Machine-learning estimates, not calculations

surrogate HSE06 hybrid DFT gives Fe on Zr's site next to Na on Zr's site in monoclinic ZrO2 (P21/c) an Eb (neutral defects, energy cost of separating the pair) of 1.47 eV. ML-predicted HSE06 hybrid DFT predicts that the As_N–Fe_i complex in GaN has an Eb (neutral defects, energy cost of separating the pair) of 0.25 eV.